Values estimated by a neural network (not simulated directly).

crystal & symmetry & case & functional & remark & result \\
\hline
CaZn$_2$Sb$_2$ & P-3m1 & Zn$_{Ca}$, in the growth limit that most favours this defect & ML-r²SCAN+rVV10 with HSE06 band edges & further charges may be stable & ΔH$_f$ (E$_F$ = E$_{VBM}$ + E$_g$/2) 0.68 eV \\
BaCaZn$_2$O$_2$Se$_2$ & P3m1 & V$_{Se}$ & ML-DD-RSH-CAM & further charges may be stable & charge-state transition level (0/1−) referenced to the VBM 3.70 eV \\
amorphous Sn56Si36Al8 oxide & - & - & ML-r²SCAN+rVV10 & a learned potential made the glass & volumetric mass density 4.68 g/cm3 \\
Ca$_2$GaO$_2$(BO$_3$) & Ima2 & - & ML-DFT-r2SCAN & - & hole effective mass m$_h$* 1.65 m_e \\
Cd$_x$Zn$_{1-x}$O (x = 0.125)–In$_x$Al$_{1-x}$N (x = 0.0625) heterointerface on In$_{0.3125}$Al$_{0.6875}$N(0001) & - & - & ML-HSE06 + SOC & this method failed a lab check & conduction band offset of In$_{0.0625}$Al$_{0.9375}$N with respect to Cd$_{0.125}$Zn$_{0.875}$O 1.55 eV \\
amorphous La-Si-O-N (cation ratio La:Si = 56:44, N/(N+O) = 0.18) & - & - & ML-DFT-r2SCAN & a learned potential made the glass & static k value 17.5 \\
SnBi$_2$Te$_4$ homobilayer & - & - & ML-r²SCAN+rVV10 & this method failed a lab check & work of separation 0.310 J m-2 \\
film of hexagonal Ti (10-10) on tetragonal HgCdTe$_2$ (100) [zincblende (110)] & - & - & ML-r²SCAN+rVV10 with HSE06 band edges & this method failed a lab check & E$_c$ − E$_F$ at the interface -0.45 eV \\